# Values estimated by a neural network for known or invented materials (not calculations)

Task: estimate the ML-r2SCAN shifted to the HSE06 gap result for K3La(ScO3)2 in Pnnm, #58.
Answer: direct absorption at 589 nm 0.0 per μm